{"compound": "triclinic BaCrO5", "space_group": "P-1", "method": "ML-r2SCAN", "remark": "without LO-TO splitting", "highest-frequency Γ mode without LO–TO splitting [cm-1]": 1092}